| crystal | symmetry | theory | estimated band gap [eV] |
|---|---|---|---|
| cubic Li$_{5}$GaF$_{8}$ | P4$_{3}$32 | ML-HSE | 9.32 |
| RbSbTeSe | R3m | ML-HSE | 1.27 |
| Sc6BiP2S3 | C2/m | ML-HSE | 0.00 |
| orthorhombic Mg$_{6}$Ni$_{2}$In | Immm | ML-HSE | 0.00 |
| triclinic LiMnAg$_{6}$SbP$_{22}$ | P$\bar{1}$ | ML-HSE | 0.68 |
| orthorhombic CaZnCo$_{2}$F$_{8}$ | Cmmm | ML-HSE | 5.13 |
| Ba13NbGe7Se7 | R3 | ML-HSE | 0.76 |
| monoclinic FrEuSn$_{2}$Bi$_{28}$Br$_{35}$ | P2 | ML-HSE | 1.02 |
| triclinic Al$_{2}$Ni$_{4}$PdO$_{7}$ | P1 | ML-HSE | 1.44 |
| orthorhombic Ag$_{4}$HgF$_{12}$ | Immm | ML-HSE | 0.27 |
| tetragonal Ti$_{2}$ClPdIn$_{2}$ | I$\bar{4}$2d | ML-HSE | 0.00 |
| monoclinic LiCu$_{3}$Ni$_{2}$Ge$_{2}$S$_{8}$ | P2 | ML-HSE | 1.46 |